Within ML-r2SCAN meta-GGA, Cr$_8$Ta$_3$Zn (space group P3m1, No. 156) (remark: probably metallic, and in good metals electrons carry most of the heat) is found to have a minimum lattice contribution to the thermal conductivity of 1.13 W/(m K). Within ML-r²SCAN+rVV10, BaSc4S5 (space group C2/m) (remark: probably metallic, and in good metals electrons carry most of the heat) is found to have a minimum lattice contribution to the thermal conductivity of 1.00 W/(m K). CuRu$_2$Y$_2$ (space group Immm, No. 71) was studied in ML-r2SCAN meta-GGA (remark: probably metallic, and in good metals electrons carry most of the heat), where its minimum lattice contribution to the thermal conductivity equals 0.704 W/(m K). K$_4$Pd$_3$Rh (space group Pm, No. 6) was studied in ML-r2SCAN meta-GGA (remark: probably metallic, and in good metals electrons carry most of the heat), where its minimum lattice contribution to the thermal conductivity equals 0.370 W/(m K). Within ML-r2SCAN meta-GGA, AlLa$_2$Rh$_2$ (space group P4/mbm, No. 127) (remark: probably metallic, and in good metals electrons carry most of the heat) is found to have a minimum lattice contribution to the thermal conductivity of 0.510 W/(m K). Within ML-r2SCAN meta-GGA, Au$_5$Mo$_4$Nb (space group P4/mmm, No. 123) (remark: probably metallic, and in good metals electrons carry most of the heat) is found to have a minimum lattice contribution to the thermal conductivity of 0.705 W/(m K). Within ML-r2SCAN meta-GGA, Pt$_6$Sc$_5$Sn (space group Immm, No. 71) (remark: probably metallic, and in good metals electrons carry most of the heat) is found to have a minimum lattice contribution to the thermal conductivity of 0.620 W/(m K). Ni2DyGe2 (space group I4/mmm) was studied in ML-r2SCAN meta-GGA (remark: probably metallic, and in good metals electrons carry most of the heat), where its minimum lattice contribution to the thermal conductivity equals 0.85 W/(m K). Ni2MgPt4Ga3 (space group P-4m2) was studied in ML-r2SCAN meta-GGA (remark: probably metallic, and in good metals electrons carry most of the heat), where its minimum lattice contribution to the thermal conductivity equals 0.804 W/(m K). Al$_2$Nb$_3$Ni$_9$Sr$_3$Zn (space group Pm, No. 6) was studied in ML-r2SCAN meta-GGA (remark: probably metallic, and in good metals electrons carry most of the heat), where its minimum lattice contribution to the thermal conductivity equals 0.821 W/(m K). Within ML-r2SCAN meta-GGA, GeAuPb (space group F-43m) (remark: probably metallic, and in good metals electrons carry most of the heat) is found to have a minimum lattice contribution to the thermal conductivity of 0.290 W/(m K). Within ML-r2SCAN meta-GGA, CaCu2GaNb (space group P4/nmm) (remark: probably metallic, and in good metals electrons carry most of the heat) is found to have a minimum lattice contribution to the thermal conductivity of 0.778 W/(m K). Within ML-r2SCAN meta-GGA, Hf$_4$Mg$_4$Ni$_3$Rh$_3$ (space group R$\bar{3}$m, No. 166) (remark: probably metallic, and in good metals electrons carry most of the heat) is found to have a minimum lattice contribution to the thermal conductivity of 0.781 W/(m K). Mo$_2$O$_9$Zn$_3$ (space group P2$_1$/m, No. 11) was studied in ML-r2SCAN meta-GGA, where its minimum lattice contribution to the thermal conductivity equals 0.88 W/(m K). Within ML-r²SCAN+rVV10, CoRh$_2$Se$_2$Sr$_4$Th (space group P$\bar{1}$, No. 2) (remark: probably metallic, and in good metals electrons carry most of the heat) is found to have a minimum lattice contribution to the thermal conductivity of 0.463 W/(m K). Nb$_2$Pt$_{12}$RhZn (space group P4/mmm, No. 123) was studied in ML-r2SCAN meta-GGA (remark: probably metallic, and in good metals electrons carry most of the heat), where its minimum lattice contribution to the thermal conductivity equals 0.818 W/(m K). Al$_2$MgPd (space group Cmcm, No. 63) was studied in ML-r2SCAN meta-GGA (remark: probably metallic, and in good metals electrons carry most of the heat), where its minimum lattice contribution to the thermal conductivity equals 0.99 W/(m K). Sc6ZrS8 (space group Fm-3m) was studied in ML-r2SCAN meta-GGA (remark: probably metallic, and in good metals electrons carry most of the heat), where its minimum lattice contribution to the thermal conductivity equals 1.18 W/(m K). Within ML-r2SCAN meta-GGA, CaGa$_2$PtRh (space group Imm2, No. 44) (remark: probably metallic, and in good metals electrons carry most of the heat) is found to have a minimum lattice contribution to the thermal conductivity of 0.656 W/(m K). Within ML-r2SCAN meta-GGA, LiNbRhTl (space group F$\bar{4}$3m, No. 216) is found to have a minimum lattice contribution to the thermal conductivity of 0.810 W/(m K). Co2CeGe (space group Cmcm) was studied in ML-r2SCAN meta-GGA (remark: probably metallic, and in good metals electrons carry most of the heat), where its minimum lattice contribution to the thermal conductivity equals 0.791 W/(m K). Within ML-r2SCAN meta-GGA, AgGeSeO6 (space group C2/c) is found to have a minimum lattice contribution to the thermal conductivity of 1.30 W/(m K). Within ML-r2SCAN meta-GGA, SrNiIn5 (space group P4/mmm) (remark: probably metallic, and in good metals electrons carry most of the heat) is found to have a minimum lattice contribution to the thermal conductivity of 0.510 W/(m K). Within ML-r2SCAN meta-GGA, GaIr$_6$Mn (space group P4/mmm, No. 123) (remark: probably metallic, and in good metals electrons carry most of the heat) is found to have a minimum lattice contribution to the thermal conductivity of 1.03 W/(m K).